Rough figures, taken from calculations and perturbed at random

- monoclinic HfO2 (P21/c), complex of substitutional La on the Hf site and N occupying one O site at nearest-neighbour separation: approximate HSE06 (remark: La_Hf–N_O(0) has rearranged away from the named sites; the host may rearrange around La_Hf–N_O(0)) transition level above valence band (0/-2) 2.32 eV
- C (Fd-3m), As on the C site next to Be at a C site: approximate HSE06 neutral complex dissociation energy 6.36 eV
- wurtzite GaN, Li_Ga-F_i pair: approximate HSE06 (remark: Li_Ga–F_i can rearrange into a lower defect; F_i can rearrange into a lower defect) defect-pair binding energy for Li_Ga(-1) + F_i(-1) → Li_Ga–F_i(-2) 0.9 eV
- Si3N4 (P63/m), mobile interstitial Pt in the 0 charge state, β-phase: approximate HSE06 migration barrier (along [0 0 1]) 0.15 eV
- SiC, +1 state of interstitial W, 3C, unpaired electrons: 1: approximate HSE06 long-range migration barrier (in all three dimensions) 1.58 eV
- w-AlN, V_N defect with the B-on-Al substitution as its nearest neighbour: approximate HSE06 (remark: B_Al–v_N can rearrange into a lower defect) E_B (neutral) 0.82 eV
- zinc-blende CdTe, In-on-Cd substitution next to one In atom in place of a host Cd atom: approximate HSE06 +2/0 charge-state transition energy above the VBM 1.72 eV
- Y3Al5O12 (Ia-3d), interstitial In atom in the +3 charge state, garnet: approximate r2SCAN migration barrier (in all three dimensions) 1.6 eV
- C-type Y2O3, N at an O site beside Al substituting for Y: approximate HSE06 fixed-charge binding energy for Al_Y(0) + N_O(+3) → Al_Y–N_O(+3) 2.26 eV
- hexagonal La2O3 (P-3m1), Ge substituting for La next to Hf occupying one La site: approximate HSE06 (remark: the host may rearrange around Ge_La–Hf_La(0)) E(+2/0) − E_VBM 3.62 eV
- HfSiO4 (I41/amd), oxygen vacancy beside silicon at a hafnium site: approximate HSE06 -1/-2 level, VBM-referenced 5.23 eV
- beta-Ga2O3 (C2/m), Al at a Ga site paired with Mg in place of one Ga atom: approximate HSE06 binding energy with pair and constituents neutral -0.09 eV
- α-quartz SiO2 (P3221), Na interstitial beside substitutional C on the O sublattice: approximate HSE06 binding energy of the -1 complex 3.11 eV
- MgO (Fm-3m), -1 state of vacancy-assisted Al on Mg sites (with V_Mg), rock-salt: approximate r2SCAN activation energy for migration (in all three dimensions) 1.76 eV
- ZnSe (F-43m), Cr migration by the interstitial mechanism, zinc-blende, charge +1, unpaired electrons: 5: approximate HSE06 migration barrier (in all three dimensions) 0.47 eV
- zircon-type ZrSiO4, Y substituting for Zr next to a single P atom replacing Si: approximate HSE06 +1/0 thermodynamic level below the CBM 6.26 eV
- monoclinic ZrO2, N_O-H_i pair: approximate HSE06 transition level above valence band (+2/0) 1.36 eV
- cubic BN, C_B-Mg_B pair: approximate HSE06 stabilization energy of the pair in C_B(-1) + Mg_B(-1) → C_B–Mg_B(-2) 0.12 eV
- 2H-WSe2 (P63/mmc), N-on-Se substitution as a nearest neighbour of the Nb-on-W substitution: approximate HSE06 position of the 0/-1 level above the VBM 0.22 eV
- SnO2 (P42/mnm), F_O–V_O complex, q = +3, rutile: approximate r2SCAN (remark: The guest and the vacancy have formal charges of one sign, so they may repel, and be kept together only by the definition) diffusion barrier (in all three dimensions) 1.51 eV
- silicon, Sb atom occupying a Si site paired with Zn at a Si site: approximate HSE06 CBM-referenced depth of ε(0/-1) 0.58 eV